Estimates for ideal, clean interfaces

- cubic Mo3Si(111) grown on cubic Rh2P(111): estimated r2SCAN+rVV10 work of separation 4.25 J/m²
- cubic BeS(110) grown on cubic CdSe(110): estimated r2SCAN+rVV10 work of separation 0.28 J/m²
- hexagonal LaZn5(0001) grown on orthorhombic GdScO3(110): estimated r2SCAN+rVV10 (remark: this method failed a lab check: work of separation) work of separation 1.54 J/m²
- cubic CdO(100) grown on cubic Cs2PtCl6(100): estimated r2SCAN+rVV10 work of separation 0.23 J/m²
- cubic LuPd(110) grown on cubic YB6(110): estimated r2SCAN+rVV10 work of separation 2.92 J/m²
- cubic Ra(110) grown on hexagonal MoP(10-10): estimated r2SCAN+rVV10 work of separation 2.13 J/m²
- cubic Ti2C(100) grown on cubic ScSe(100): estimated r2SCAN+rVV10 work of separation 1.53 J/m²
- cubic VRh3(110) grown on tetragonal SnO2(100): estimated r2SCAN+rVV10 (remark: this method failed a lab check: work of separation) work of separation 2.98 J/m²
- hexagonal Cd(0001) grown on cubic K(100): estimated r2SCAN+rVV10 work of separation 0.61 J/m²
- P63mc Ru7B3(11-20) on Pm-3m TmIn3(110): estimated r2SCAN+rVV10 work of separation 3.56 J/m²
- rhombohedral BaTiO3(11-20) grown on orthorhombic InS(100): estimated r2SCAN+rVV10 work of separation 0.68 J/m²
- orthorhombic ScGe(001) grown on trigonal Co2AlSi2(0001): estimated r2SCAN+rVV10 work of separation 2.47 J/m²
- cubic NbRh3(110) grown on cubic Al(111): estimated r2SCAN+rVV10 work of separation 4.84 J/m²
- tetragonal Hf2Si(001) grown on monoclinic Al2O3(100): estimated r2SCAN+rVV10 (remark: this method failed a lab check: work of separation) work of separation 1.63 J/m²
- cubic CoSi2(110) grown on cubic ZrMo2(110): estimated r2SCAN+rVV10 work of separation 4.95 J/m²
- cubic InSb(100) grown on rhombohedral Ba2PCl(10-14): estimated r2SCAN+rVV10 work of separation 0.78 J/m²
- I4/mcm Pt3Ge(211) on Pbcm PbO(100): estimated r2SCAN+rVV10 (remark: this method failed a lab check: work of separation) work of separation 0.76 J/m²
- orthorhombic FeAs2(010) grown on trigonal Ba3MgNb2O9(0001): estimated r2SCAN+rVV10 work of separation 0.63 J/m²
- cubic Co2FeGa(100) grown on cubic ErSb(100): estimated r2SCAN+rVV10 work of separation 2.36 J/m²
- cubic Ir2P(100) grown on cubic ScPdSb(100): estimated r2SCAN+rVV10 (remark: this method failed a lab check: work of separation) work of separation 3.35 J/m²
- hexagonal Co(0001) grown on hexagonal CoSn(0001): estimated r2SCAN+rVV10 work of separation 3.88 J/m²
- cubic TaC(100) grown on monoclinic HfZrO4(001) [ferroelectric hafnia (100)]: estimated r2SCAN+rVV10 (remark: this method failed a lab check: work of separation) work of separation 2.06 J/m²
- orthorhombic GeSe(100) grown on rhombohedral ScBO3(10-14): estimated r2SCAN+rVV10 work of separation 0.39 J/m²
- monoclinic CuAl(001) grown on cubic LuS(100): estimated r2SCAN+rVV10 work of separation 1.94 J/m²